Approximate values from a learned model.

ML-r²SCAN run on B14H13BrN2O2S [P-1] finished: E_g (r2SCAN, no SOC) = 3.64 eV
ML-r²SCAN run on LaHfPtAu [Amm2] finished: solar absorptance α_s (opaque) = 43.0 %
ML-r²SCAN run on Er2TmCu4Ge4 (erbium thulium copper germanide) [Immm, No. 71] (remark: 4f moments left out) finished: current spin polarization = 12 %
ML-r²SCAN run on Na3Cd2TaO6 [C2/m] finished: first-order pressure coefficient of the electronic gap = 37 meV/GPa
ML-r²SCAN run on ZrCoNi [Imma] finished: stiffness coefficient c33 = 242 GPa
ML-r2SCAN and r2SCAN+rVV10 run on ordered CaTe0.75S0.25 [Pmn2_1, No. 31] finished: birefringence = 0.031
ML-r²SCAN run on CrZnAl2 [P4mm] finished: 550 nm reflectance = 57.1 %
ML-r²SCAN run on BaAg(SO3)2 [C2/c] finished: estimated derivative of the band gap with respect to ln V = -0.14 eV
ML-r2SCAN shifted to the HSE06 gap run on PoTeSe [P3m1, No. 156] finished: birefringence at 589 nm = 0.97
ML-r²SCAN run on KAsF6 [R-3], (11-20) surface finished: energy of filled surface states above the top of the valence band = 0.243 eV
ML-r²SCAN run on NbAuGa2 [P4/mmm], (001) surface finished: mean of the two principal surface stresses (tension positive) = 1.44 N/m
ML-r²SCAN run on ordered Sm2Mg0.25Hg0.75 [P-62c, No. 190] finished: atomization energy per atom = 3.34 eV/atom
ML-r²SCAN run on Y2Zn2O5 (yttrium zinc oxide) [P3_221, No. 154] finished: band center of the strongest IR absorption = 289 cm⁻¹
ML-r²SCAN run on Zr4As15Pd24Au5 [P63/mmc] finished: average interband contribution to Im(ε) in the 800–2500 nm range = 45.7
ML-r2SCAN+rVV10 and r2SCAN run on ordered CdTe0.75S0.25 [Pmn2_1, No. 31] finished: abs(d_h) = 0.53 pC/N
ML-r2SCAN+rVV10 run on amorphous P79B21 oxynitride with 16% N (remark: a learned potential made the glass) finished: average bond length d_avg = 1.584 Å